Surrogate-model predictions

- Fm-3m Ca(100) on Pa-3 RuS2(100): estimated r2SCAN+rVV10 (remark: this method failed a lab check: work of separation) work of separation 4.1 J/m²
- RuO2 (100) deposited on hexagonal MoTe2 (0001): estimated r2SCAN+rVV10 (remark: this method failed a lab check: work of separation) work of separation 0.4 J/m²
- AuSn4 (110) deposited on hexagonal C (0001): estimated r2SCAN+rVV10 work of separation 0.3 J/m²
- SrO (100) deposited on MgH2 (100): estimated r2SCAN+rVV10 work of separation 0.6 J/m²
- NbRu (111) deposited on TiSi2 (001) [Cmcm]: estimated r2SCAN+rVV10 work of separation 4.1 J/m²
- P21/m TaSe3(10-1) on P63/mmc PdTe(0001): estimated r2SCAN+rVV10 work of separation 0.4 J/m²
- Sn (110) deposited on Sb (01-15): estimated r2SCAN+rVV10 work of separation 0.7 J/m²
- MgSiAs2 (101) deposited on Cu2CdSiTe4 (001): estimated r2SCAN+rVV10 work of separation 0.8 J/m²
- Na2PtO2 (001) deposited on AlGaAs2 (100) [zincblende (110)]: estimated r2SCAN+rVV10 work of separation 0.4 J/m²
- Imma Zn2SnO4(001) [spinel (100)] on I4/mcm SrS2(001): estimated r2SCAN+rVV10 work of separation 1.1 J/m²
- Ti2N (110) deposited on Ti3Al (10-10): estimated r2SCAN+rVV10 work of separation 3.7 J/m²
- P42/mnm CrO2(100) on Fm-3m Ag(110): estimated r2SCAN+rVV10 work of separation 1.5 J/m²
- Pd4S (001) deposited on TlCl (100): estimated r2SCAN+rVV10 (remark: this method failed a lab check: work of separation) work of separation 1.1 J/m²
- TaN (10-11) [P-6m2] deposited on Sr2TiO4 (001): estimated r2SCAN+rVV10 (remark: this method failed a lab check: work of separation) work of separation 2.6 J/m²
- WSi2 (001) deposited on Hf3AlN (001): estimated r2SCAN+rVV10 work of separation 3.6 J/m²
- Ca4Al6O13 (100) deposited on KCl (100): estimated r2SCAN+rVV10 work of separation 0.6 J/m²
- TaSi2 (10-10) deposited on RbBr (100): estimated r2SCAN+rVV10 (remark: this method failed a lab check: work of separation) work of separation 0.7 J/m²
- Cmcm YGe(001) on P63/mmc NiAs(10-10): estimated r2SCAN+rVV10 work of separation 1.8 J/m²
- Y(0001) on NaCl(110) (rock salt structure): estimated r2SCAN+rVV10 (remark: this method failed a lab check: a work of adhesion's change between two substrates) work of separation 0.8 J/m²
- P63/mmc La(0001) on Pnma PtSi(011): estimated r2SCAN+rVV10 work of separation 3 J/m²
- Sn (110) deposited on KLuS2 (10-14): estimated r2SCAN+rVV10 (remark: this method failed a lab check: work of separation) work of separation 0.4 J/m²
- Im-3m Li(110) on P63/mmc AgAlO2(10-10): estimated r2SCAN+rVV10 (remark: this method failed a lab check: work of separation) work of separation 1.9 J/m²
- P4/nmm ZrS(001) on Pnma Co2Si(100): estimated r2SCAN+rVV10 work of separation 3 J/m²
- TaGe2 (0001) deposited on TiSi2 (001) [Fddd]: estimated r2SCAN+rVV10 work of separation 4.4 J/m²